# Learned estimates of DFT results (not first-principles results)

## amorphous SiO2/HfO2 with an oxide layer of W
ML-r2SCAN results
remark: a learned potential made the glass; this method failed a lab check; the HfO2 is largely crystalline
gate threshold voltage shift: -0.222 V

## Au<sub>2</sub>LaSbO<sub>7</sub> (Imma)
ML-HSE06 results
estimated band gap E<sub>g</sub>: 2.26 eV

## BaInIr (Pnma)
ML-r2SCAN results
shear modulus of elasticity: 22.4 GPa

## Ba<sub>2</sub>ZnSb<sub>2</sub> (Ibam), point defect Pm<sub>Zn</sub>
ML-r2SCAN+rVV10 with HSE06 band edges results
remark: further charges may be stable; 4f levels left out
(+/0) charge transition level above the VBM: 0.73 eV

## AlGe<sub>2</sub>SbTe<sub>6</sub> (P-1)
ML-r2SCAN+rVV10 results
Tr(κ<sub>L</sub>)/3 of the isotopically pure material at 300 K (BTE, r2SCAN functional): 1.45 W m⁻¹ K⁻¹

## P-3m1 TiS2(0001) on I-42d MgSiAs2(100)
ML-r2SCAN+rVV10 results
remark: this method failed a lab check
work of separation W<sub>sep</sub>: 0.63 J m-2

## Fe<sub>3</sub>H<sub>5</sub>O (Cc)
ML-r2SCAN+U results
shear modulus of elasticity: 34.7 GPa

## Ba3MgO7 (Cmcm), (130) surface, from the bulk band edges
ML-HSE06 results
IP: 4.37 eV